crystal & method & remark & ε(0) \\
\hline
81SiO$_2$–19La$_2$O$_3$ glass (mol%) & ML-r2SCAN & a learned potential made the glass & 9.7 \\
Ge$_{16}$P$_2$Se$_{44}$S$_{38}$ glass & ML-r2SCAN & a learned potential made the glass & 6.50 \\
Mg$_{0.68}$Si$_{0.21}$Ca$_{0.11}$O$_{0.926}$N$_{0.19}$ glass & ML-r2SCAN & a learned potential made the glass & 10.1 \\
Al$_{16}$Sb$_{16}$S$_{18}$Se$_{50}$ glass & ML-r2SCAN & a learned potential made the glass & 15.4 \\
amorphous Ta67Zn13Lu11Hf9 oxide & ML-r2SCAN & a learned potential made the glass & 17.9 \\
65.8Ta$_2$O$_5$–29.1HfO$_2$–5.1Sc$_2$O$_3$ glass (mol%) & ML-r2SCAN & a learned potential made the glass & 18.5 \\
amorphous As25Ge5Se70 & ML-r2SCAN & a learned potential made the glass & 9.8 \\
65.1SiO$_2$–20.5La$_2$O$_3$–14.5ZrO$_2$ glass (mol%) & ML-r2SCAN & a learned potential made the glass & 12.3 \\